{"formula": "Ba0.5Ca0.5TiO3/NaNbO3 heterojunction (substrate: SrTiO3(001))", "xc": "an ML model of a dielectric-dependent hybrid with spin–orbit coupling", "remark": "this method failed a lab check", "electron barrier from the first layer into the second [eV]": -0.3}
{"formula": "NaTaO3/SrZr0.25Sn0.75O3 on KTaO3(001)", "xc": "an ML model of a dielectric-dependent hybrid with spin–orbit coupling", "remark": "this method failed a lab check", "electron barrier from the first layer into the second [eV]": 1.0}
{"formula": "β-Al0.5In0.5GaO3/β-Ga2O3 on β-In0.25Ga1.75O3(−201)", "xc": "an ML model of a dielectric-dependent hybrid with spin–orbit coupling", "remark": "this method failed a lab check", "electron barrier from the first layer into the second [eV]": -0.2}
{"formula": "PbSnO3/PbTiO3 on SrTiO3(001)", "xc": "an ML model of a dielectric-dependent hybrid with spin–orbit coupling", "remark": "this method failed a lab check", "electron barrier from the first layer into the second [eV]": -0.2}
{"formula": "β-Al1.5In0.5O3/β-AlIn0.5Ga0.5O3 heterojunction (substrate: β-Ga2O3(−201))", "xc": "an ML model of a dielectric-dependent hybrid with spin–orbit coupling", "remark": "this method failed a lab check", "electron barrier from the first layer into the second [eV]": -0.7}
{"formula": "β-Ga2O3/β-Al1.25Ga0.75O3 heterojunction (substrate: β-Al0.75Ga1.25O3(001))", "xc": "an ML model of a dielectric-dependent hybrid with spin–orbit coupling", "remark": "this method failed a lab check", "electron barrier from the first layer into the second [eV]": 1.2}
{"formula": "La0.5Y0.5Al0.75Sc0.25O3/YScO3 heterojunction (substrate: La0.5Y0.5Ga0.5Sc0.5O3(001))", "xc": "an ML model of a dielectric-dependent hybrid with spin–orbit coupling", "remark": "this method failed a lab check", "electron barrier from the first layer into the second [eV]": 0.1}
{"formula": "Ca0.5Pb0.5HfO3/BiLuO3 heterojunction (substrate: PbSnO3(001))", "xc": "an ML model of a dielectric-dependent hybrid with spin–orbit coupling", "remark": "this method failed a lab check", "electron barrier from the first layer into the second [eV]": -0.8}
{"formula": "NaTa0.5Nb0.5O3/Sr0.5Pb0.5HfO3 heterojunction (substrate: BaTiO3(001))", "xc": "an ML model of a dielectric-dependent hybrid with spin–orbit coupling", "remark": "this method failed a lab check", "electron barrier from the first layer into the second [eV]": 1.1}
{"formula": "Ba0.5Ca0.5Hf0.25Ti0.75O3/K0.5Ag0.5TaO3 heterojunction (substrate: Ba0.5Pb0.5Zr0.5Sn0.5O3(001))", "xc": "an ML model of a dielectric-dependent hybrid with spin–orbit coupling", "remark": "this method failed a lab check", "electron barrier from the first layer into the second [eV]": 0.1}
{"formula": "K0.5Ag0.5TaO3/SrSnO3 on K0.5Ag0.5NbO3(001)", "xc": "an ML model of a dielectric-dependent hybrid with spin–orbit coupling", "remark": "this method failed a lab check", "electron barrier from the first layer into the second [eV]": 0.2}
{"formula": "β-Al0.25In0.5Ga1.25O3/β-Al0.75In0.25GaO3 heterojunction (substrate: β-Al0.75In0.25GaO3(010))", "xc": "an ML model of a dielectric-dependent hybrid with spin–orbit coupling", "remark": "this method failed a lab check", "electron barrier from the first layer into the second [eV]": 0.8}